Machine-learning estimates, not calculations

formula	functional	remark	work of separation [J m⁻²]
C2/m CuAl(10-1) on I41/a CaWO4(101)	surrogate r2SCAN+rVV10	this method failed a lab check: work of separation	0.9